At the ML-HSE06 + SOC level, the In0.375Al0.375Ga0.25As/In0.1875Al0.8125As0.5Sb0.5 interface, strained to GaAs (001) (remark: this method failed a lab check) shows an electron barrier from the first layer into the second of 0.04 eV.

At the ML-HSE06 + SOC level, the In0.75Ga0.25As0.1875P0.8125/GaAs0.125P0.625Sb0.25 interface, strained to In0.25Al0.75As (001) (remark: this method failed a lab check) shows an electron barrier from the first layer into the second of 0.37 eV.

At the ML-HSE06 + SOC level, InAs/Zn0.25Mg0.75S on GaAs(110) (remark: this method failed a lab check) shows an electron barrier from the first layer into the second of 1.03 eV.

At the ML-HSE06 + SOC level, the Al0.625Ga0.375As0.8125P0.1875/GaAs0.8125P0.1875 interface, strained to GaAs (110) (remark: this method failed a lab check) shows an electron barrier from the first layer into the second of -0.17 eV.

According to ML-HSE06 + SOC, Al0.0625Ga0.9375N/In0.125Al0.4375Ga0.4375N on AlN(0001) (remark: this method failed a lab check) has an electron barrier from the first layer into the second of -0.02 eV.

At the ML-HSE06 + SOC level, the In0.9375Al0.0625As0.5P0.5/In0.375Al0.625As interface, strained to InAs0.4375P0.5625 (001) (remark: this method failed a lab check) shows an electron barrier from the first layer into the second of 0.51 eV.

According to ML-HSE06 + SOC, the In0.125Al0.3125Ga0.5625As0.375P0.625/GaAs0.875Sb0.125 interface, strained to GaAs (001) (remark: this method failed a lab check) has an electron barrier from the first layer into the second of -0.26 eV.

According to ML-HSE06 + SOC, the InP/MgSe0.4375Te0.5625 interface, strained to ZnTe (110) (remark: this method failed a lab check) has an electron barrier from the first layer into the second of 1.31 eV.

At the ML-HSE06 + SOC level, the AlAs0.6875P0.3125/In0.3125Al0.5Ga0.1875P interface, strained to GaAs (001) (remark: this method failed a lab check) shows an electron barrier from the first layer into the second of 0.08 eV.

According to ML-HSE06 + SOC, the ZnSe0.75Te0.25/AlSb interface, strained to GaSb (001) (remark: this method failed a lab check) has an electron barrier from the first layer into the second of 0.78 eV.

At the ML-HSE06 + SOC level, the Al0.1875Ga0.8125As/In0.5Ga0.5P interface, strained to In0.875Al0.125As (001) (remark: this method failed a lab check) shows an electron barrier from the first layer into the second of 0.17 eV.

At the ML-HSE06 + SOC level, the In0.5625Al0.1875Ga0.25As0.75Sb0.25/In0.375Ga0.625As interface, strained to GaSb (001) (remark: this method failed a lab check) shows an electron barrier from the first layer into the second of -0.26 eV.

According to ML-HSE06 + SOC, the AlAs/Al0.0625Ga0.9375As interface, strained to ZnSe0.875Te0.125 (001) (remark: this method failed a lab check) has an electron barrier from the first layer into the second of -0.12 eV.

At the ML-HSE06 + SOC level, ZnSe/Hg0.25Zn0.75S on ZnSe(001) (remark: this method failed a lab check) shows an electron barrier from the first layer into the second of -0.50 eV.

According to ML-HSE06 + SOC, the GaAs0.375P0.625/CdS0.625Se0.375 interface, strained to InP (001) (remark: this method failed a lab check) has an electron barrier from the first layer into the second of -0.47 eV.

According to ML-HSE06 + SOC, the In0.25Al0.6875Ga0.0625N/Al0.1875Ga0.8125N interface, strained to Al0.3125Ga0.6875N (10−10) (remark: this method failed a lab check) has an electron barrier from the first layer into the second of 0.21 eV.

According to ML-HSE06 + SOC, the In0.3125Al0.6875As0.5625P0.4375/In0.125Al0.875P0.6875Sb0.3125 interface, strained to Al0.8125Ga0.1875As (001) (remark: this method failed a lab check) has an electron barrier from the first layer into the second of -0.12 eV.

According to ML-HSE06 + SOC, In0.875Al0.125As0.3125P0.6875/In0.625Al0.375P on GaAs(001) (remark: this method failed a lab check) has an electron barrier from the first layer into the second of 0.43 eV.

According to ML-HSE06 + SOC, the In0.625Al0.375P/In0.75Al0.25As0.75P0.25 interface, strained to GaAs (001) (remark: this method failed a lab check) has an electron barrier from the first layer into the second of -0.43 eV.

According to ML-HSE06 + SOC, Si0.8125Ge0.1875/Si0.875Ge0.125 on Ge(001) (remark: this method failed a lab check) has an electron barrier from the first layer into the second of -0.05 eV.

At the ML-HSE06 + SOC level, GaAs0.4375Sb0.5625/ZnTe on InAs(001) (remark: this method failed a lab check) shows an electron barrier from the first layer into the second of 1.00 eV.

According to ML-HSE06 + SOC, Hg0.0625Cd0.9375Te/MgTe on CdTe(001) (remark: this method failed a lab check) has an electron barrier from the first layer into the second of 1.11 eV.

At the ML-HSE06 + SOC level, the GaAs0.5625Sb0.4375/In0.1875Al0.5Ga0.3125As interface, strained to AlAs0.1875P0.8125 (001) (remark: this method failed a lab check) shows an electron barrier from the first layer into the second of 0.02 eV.

According to ML-HSE06 + SOC, the InAs/In0.875Al0.125As0.375P0.625 interface, strained to InAs (001) (remark: this method failed a lab check) has an electron barrier from the first layer into the second of 0.44 eV.

According to ML-HSE06 + SOC, the GaSb/Al0.625Ga0.375As0.4375Sb0.5625 interface, strained to InP (001) (remark: this method failed a lab check) has an electron barrier from the first layer into the second of 0.13 eV.

At the ML-HSE06 + SOC level, Zn0.375Cd0.625Se/ZnSe on GaAs(001) (remark: this method failed a lab check) shows an electron barrier from the first layer into the second of 0.61 eV.

According to ML-HSE06 + SOC, the Al0.25Ga0.75As0.9375P0.0625/Al0.1875Ga0.8125As0.3125P0.6875 interface, strained to Zn0.375Cd0.625Se (001) (remark: this method failed a lab check) has an electron barrier from the first layer into the second of 0.03 eV.

At the ML-HSE06 + SOC level, the In0.9375Ga0.0625As/AlSb interface, strained to InAs (001) (remark: this method failed a lab check) shows an electron barrier from the first layer into the second of 1.37 eV.

According to ML-HSE06 + SOC, the In0.625Al0.375As/In0.4375Ga0.5625As interface, strained to ZnTe (001) (remark: this method failed a lab check) has an electron barrier from the first layer into the second of -0.37 eV.

At the ML-HSE06 + SOC level, the Al0.5Ga0.5N/In0.1875Ga0.8125N interface, strained to In0.3125Al0.6875N (10−10) (remark: this method failed a lab check) shows an electron barrier from the first layer into the second of -0.91 eV.

According to ML-HSE06 + SOC, the Al0.8125Ga0.1875As/InP interface, strained to GaP0.75Sb0.25 (110) (remark: this method failed a lab check) has an electron barrier from the first layer into the second of -0.31 eV.

According to ML-HSE06 + SOC, the Si0.9375Ge0.0625/ZnS0.5625Te0.4375 interface, strained to Ge0.96875Sn0.03125 (001) (remark: this method failed a lab check) has an electron barrier from the first layer into the second of 0.88 eV.